Machine-learning estimates for real and hypothetical materials (not simulated directly).

With ML-r²SCAN, we obtain for amorphous Al71Y24Zr5 oxynitride with 22% N (remark: a learned potential made the glass) a static relative permittivity of 12.
Calculations on the (310) surface of Ti4NaN5 in I4/m with ML-r²SCAN yield a work function of 2.7 eV.
With ML-r²SCAN+rVV10, we obtain for 2L-CoSe (remark: this method failed a lab check) a W_sep of 0.38 J/m^2.
Calculations on amorphous Al0.8Si0.2O1.6 on GaN with ML-r²SCAN with hybrid band edges (remark: a learned potential made the glass; this method failed a lab check) yield a conduction band offset (Al0.8Si0.2O1.6 relative to GaN) of 3.0 eV.
With ML-HSE06 with spin–orbit coupling, we obtain for the AlGaAs (Al content 12.5%)/AlAsP (P content 75%) interface, coherently strained to (110)-oriented Ge (remark: this method failed a lab check) a valence band offset Ev(Al0.125Ga0.875As) − Ev(AlAs0.25P0.75) of 0.8 eV.
Calculations on Ca3Sr2Sb4 in P21/c with ML-r²SCAN yield a shear modulus μ of 26 GPa.
With ML-DD-RSH-CAM, we obtain for nitrogen at the oxygen position (N_O) in GaMg2AgO4 in I-42m (remark: further charges may be stable) a transition level ε(1+/0) measured from the VBM of 1.1 eV.
With ML-r²SCAN, we obtain for the (210) surface of MoZn2YO6 in P1 a surface energy per unit area of 0.9 J/m^2.
Calculations on a-La0.44Si0.3Mg0.26O0.87N0.43 with an ML model of a learned potential yield a dens. of 4.8 g/cm3.
With ML-r²SCAN+rVV10, we obtain for C3H6N14O2 in P-1 an average electron effective mass of 13 mₑ.
Calculations on the (110) surface of InTi2La in Fm-3m with ML-r²SCAN yield a work function of 3.2 eV.
Calculations on the (111) surface of Sc6Ge in C2/c with an ML model of the study of adsorption in HSE06 (starting from r²SCAN's structures) yield an Ead of H using HSE06 of -1.3 eV.